Estimated by a model fitted to DFT

1. Ge, vanadium hopping between interstitial positions, charge state 0: ML-predicted r²SCAN migration barrier 0.94 eV
2. rutile TiO2, vacancy-mediated F diffusion on the O sublattice, charge state +3: ML-HSE migration barrier 1.07 eV
3. wurtzite BeO, Au hopping between interstitial positions, charge state +1: ML-predicted HSE migration barrier 0.73 eV
4. AlAs [F-43m], F migration by the vacancy mechanism, zinc-blende, on As's site, paired with a vacancy of As, charge +3: ML-r²SCAN migration barrier 2.43 eV